Task: estimate the ML-r2SCAN+rVV10 result for Cd(0001) deposited on monoclinic tungsten trioxide-type WO₃(−101) (remark: this method failed a lab check).
Answer: work of separation 0.56 J/m²

Task: estimate the ML-r2SCAN result for W₃Ni deposited on amorphous Al₂O₃ (remark: a learned potential made the glass).
Answer: unrelaxed work of separation 2.23 J/m²

Task: estimate the ML-r2SCAN+rVV10 result for Mn₄AsTe₃ in I4/mmm, #139.
Answer: plasma frequency 2.76 eV

Task: estimate the ML-HSEsol result for BiLiO₂ in Fd-3m, #227.
Answer: static permittivity 90